Machine-learning estimates, not calculations

| Formula | Method | Remark | Work of separation [J m-2] |
|---|---|---|---|
| tetragonal YSi2(103)/cubic LuS(100) | ML-predicted r2SCAN+rVV10 | - | 1.4 |
| hexagonal Ru2B3(10-12)/rhombohedral NaTmS2(0001) | ML-predicted r2SCAN+rVV10 | this method failed a lab check: work of separation | 1.2 |
| I4/mmm ZrAl3(001) on P31c Ge3N4(10-10) | ML-predicted r2SCAN+rVV10 | this method failed a lab check: work of separation | 2.7 |
| tetragonal CuMnAs(100)/orthorhombic Zr3AlN(010) | ML-predicted r2SCAN+rVV10 | - | 3.2 |
| Pt(111)/litharge-structured PbO(001) | ML-predicted r2SCAN+rVV10 | this method failed a lab check: a work of adhesion's change between two substrates | 1.2 |
| hexagonal BaAg5(10-10)/chalcopyrite AgAlTe2(110) | ML-predicted r2SCAN+rVV10 | this method failed a lab check: work of separation | 1.3 |
| orthorhombic V2B3(010)/tetragonal Fe2B(101) | ML-predicted r2SCAN+rVV10 | - | 4.9 |
| Fm-3m ZrN(100) on Cmcm NiB(010) | ML-predicted r2SCAN+rVV10 | - | 2.3 |
| cubic Cu3Au(100)/rhombohedral Al2O3(11-23) | ML-predicted r2SCAN+rVV10 | this method failed a lab check: work of separation | 1.7 |
| hexagonal Mg(0001)/orthorhombic Ru5Si3(010) | ML-predicted r2SCAN+rVV10 | - | 2.8 |
| R3c Ag3AsSe3(11-20) on Cmcm BaZnOS(110) | ML-predicted r2SCAN+rVV10 | - | 0.9 |
| orthorhombic IrSi(101)/tetragonal ZrAl3(001) | ML-predicted r2SCAN+rVV10 | - | 3.2 |
| hexagonal Ti(10-11)/trigonal Ti6O(0001) | ML-predicted r2SCAN+rVV10 | - | 4.5 |
| L12 Ni3Si(111)/cubic MgAg(111) | ML-predicted r2SCAN+rVV10 | - | 2.6 |
| monoclinic Ta2O5(100)/monoclinic Pb2O3(10-2) | ML-predicted r2SCAN+rVV10 | - | 0.8 |
| Im-3m V(110) on I4/mmm OsAl2(110) | ML-predicted r2SCAN+rVV10 | this method failed a lab check: work of separation | 4.7 |